an ML model of the study of a defect (r2SCAN+rVV10, against HSE06's band edges) gives interstitial F in As2Te2S (R-3m, No. 166) (remark: further charges may be stable) a defect formation energy E_f (EF at midgap, most favorable chemical potentials) of 1.06 eV.

ML-r2SCAN+rVV10 with HSE06 band edges predicts that H on Se's site in BaSe2 (C2/c) (in the growth that favours it most) (remark: further charges may be stable) has a defect formation energy at mid-gap of 1.81 eV.

ML-r2SCAN with HSE06 band edges predicts that C on P's site in CdP4 (P21/c) (in the growth that favours it most) (remark: further charges may be stable) has a defect formation energy at mid-gap of 1.52 eV.

ML-r2SCAN with HSE06 band edges predicts that an Al dopant on a Zn site in ordered Cd0.5Zn0.5S (Pna2_1, No. 33) (at the defect's most favorable μ limit) (remark: further charges may be stable) has a defect formation energy at mid-gap of -0.60 eV.

ML-r2SCAN with HSE06 band edges predicts that La on Ca's site in Ca2VN3 (C2/c) (in the growth that favours it most) (remark: further charges may be stable) has a defect formation energy at mid-gap of -0.66 eV.

ML-r2SCAN with HSE06 band edges predicts that a Zn dopant on a Bi site in BaBiBS4 (C2/m, No. 12) (at the defect's most favorable μ limit) (remark: further charges may be stable) has a defect formation energy at mid-gap of 0.76 eV.

ML-r2SCAN+rVV10 with HSE06 band edges predicts that interstitial H in Ga4GeSb2Te (I-42m, No. 121) (at the defect's most favorable μ limit) (remark: further charges may be stable) has a defect formation energy at mid-gap of 1.77 eV.

ML-r2SCAN with HSE06 band edges gives interstitial Li in Li6NBr3 (Ibca, No. 73) (at the defect's most favorable μ limit) (remark: further charges may be stable) a defect formation energy at mid-gap of -0.40 eV.

ML-r2SCAN with HSE06 band edges gives a Li dopant on a Be site in BeSnAs2 (I-42d, No. 122) (at the defect's most favorable μ limit) (remark: further charges may be stable) a defect formation energy at mid-gap of 0.42 eV.

ML-r2SCAN+rVV10 with HSE06 band edges gives Cd on the Te site in ordered Mg0.25Cd0.75Te (I-42m, No. 121) (at the defect's most favorable μ limit) (remark: further charges may be stable) a defect formation energy at mid-gap of 2.26 eV.

an ML model of the study of a defect (r2SCAN+rVV10, against HSE06's band edges, with one trapped carrier's self-interaction removed) predicts that a C dopant on a N site in Ba(N3)2 (barium azide) (P2_1/m, No. 11) (remark: further charges may be stable) has a defect formation energy E_f (EF at midgap, most favorable chemical potentials) of 1.23 eV.

ML-r2SCAN with HSE06 band edges gives interstitial O in MgZnSeO (R3c, No. 161) (at the defect's most favorable μ limit) (remark: further charges may be stable) a defect formation energy at mid-gap of 2.17 eV.

ML-r2SCAN with HSE06 band edges predicts that a Br dopant on an O site in LaGaO3 (lanthanum gallate) (Pnma, No. 62) (at the defect's most favorable μ limit) (remark: further charges may be stable) has a defect formation energy at mid-gap of 3.41 eV.

an ML model of the study of a defect (r2SCAN, against HSE06's band edges) predicts that interstitial H in GaTaO4 (P2/c) (remark: further charges may be stable) has a defect formation energy E_f (EF at midgap, most favorable chemical potentials) of 0.15 eV.

an ML model of the study of a defect (r2SCAN, against HSE06's band edges) gives As on O's site in Li2TaNbO6 (R3) (remark: further charges may be stable) a defect formation energy E_f (EF at midgap, most favorable chemical potentials) of 2.08 eV.

ML-r2SCAN+rVV10 with HSE06 band edges gives a Ni dopant on a Mg site in ordered Mg0.25Cd0.75S (P-43m, No. 215) (at the defect's most favorable μ limit) (remark: further charges may be stable) a defect formation energy at mid-gap of 0.57 eV.